Be1 Cs2 H4 displays an ML-estimated refractive index of 1.7.
HoPtGe displays an ML-estimated Debye temperature of 274 K.
Ag2ZnGe2S6 displays an ML-estimated bandgap of 2.33 electron-volts.
B1 Er1 Mg1 displays an ML-estimated atomic volume of 17.74 Å³.